Values estimated by a neural network for possibly hypothetical materials (not first-principles results).

AuOs on amorphous HfO2 with 4.5 O/nm² between them
functional: ML-r²SCAN
remark: a learned potential made the glass
work of adhesion W_ad for rigid separation: 2.29 J/m2

HfZrIn₂Ga₂Pd₉Pt₉ (P6̄m2, #187)
functional: ML-r²SCAN
compression modulus: 199 GPa

Tc₉V₈Ge₁₀ (I4mm, #107)
functional: ML-r²SCAN
formation energy from the elements: -0.36 eV atom⁻¹

SrSiO₃ (strontium metasilicate) (C2/c, #15), (0 1 0) facet
functional: ML-r²SCAN
specific surface energy: 0.86 J/m2

FeBiSi₂Te₄ (I4mm, #107)
functional: ML-r²SCAN+rVV10
formation energy from the elements: 0.07 eV atom⁻¹

KTh₂As₃ (P3̄m1, #164)
functional: ML-DD-RSH-CAM with spin-orbit coupling
estimated E_gap: 1.23 eV

Pb₀.₅Sr₀.₅HfO₃/LaScO₃ heterojunction grown on SrTiO₃(001)
functional: an ML model of a dielectric-dependent hybrid with spin–orbit coupling
remark: this method failed a lab check
VBO (first layer − the second layer): 0.81 eV

Zn₂YO₂P (P3m1, #156), temperature: 300
functional: ML-r²SCAN
average LTC at 300 K excluding isotope scattering, from r2SCAN Boltzmann transport calculations: 9.3 W m-1 K-1

Na₂SrMgBi₂ (Pmc2₁, #26)
functional: ML-r²SCAN+rVV10
electron band mass: 0.088 m_0

amorphous Sn85Ga10Zn5 oxide
functional: ML-r²SCAN with HSE06's shift
remark: a learned potential made the glass; this method failed a lab check
estimated band gap energy by the Tauc method: 2.21 eV

Ba(IO₃)₂·H₂O (C2/c, #15)
functional: ML-r²SCAN
ε_∞ (r2SCAN): 3.27

Sb(0001) contact to 1L phosphorene
functional: ML-r²SCAN+rVV10
work of adhesion W_adh for rigid separation: 0.31 J/m2

amorphous Sb24Te69S7
functional: ML-r²SCAN with HSE06's shift
remark: a learned potential made the glass; this method failed a lab check
estimated band gap energy by the Tauc method: 0.55 eV

PdZn₃P₂ (P1, #1), Zn vacancy, growth conditions giving the lowest defect formation energy
functional: ML-r²SCAN with HSE06 band edges
remark: further charges may be stable
defect formation energy at mid-gap: 0.63 eV

Al₅C₃N(0001)/Ba₂Nb₅O₉(001) stack
functional: ML-r²SCAN+rVV10
remark: this method failed a lab check
separation work: 1.59 J/m2

Ba₃ZnO₄ (R3̄c, #167)
functional: ML-r²SCAN
electron band mass: 1.04 m_0

Ca₂IrCu₃ (R3̄m, #166), (112̄0) facet
functional: ML-GGA-PBEsol
specific surface energy: 1.30 J/m2

Mg16Ga7GeNb8N32 (Cm), (010) surface
functional: ML-r²SCAN
specific surface energy: 1.60 J/m2

Tc solute in Al at 500 K
functional: ML-r²SCAN
GB segregation free energy: -0.28 eV

In₅GeP₄ (R3m, #160)
functional: ML-GGA-PBEsol
estimated E_gap: 0.00 eV

MoHf/amorphous HfO₂
functional: ML-r²SCAN
remark: a learned potential made the glass; this method failed a lab check
Φ_m,eff: 3.59 eV

HfTe₂ contact to 1L h-BN
functional: ML-r²SCAN+rVV10
work of adhesion W_adh for rigid separation: 0.25 J/m2

Sr₅Zr₄SiBi₃As₃ (C2/m, #12)
functional: ML-r²SCAN+rVV10
elastic shear modulus: 29.2 GPa

HfSiS contact to 1L PbI₂
functional: ML-r²SCAN+rVV10
work of adhesion W_adh for rigid separation: 0.23 J/m2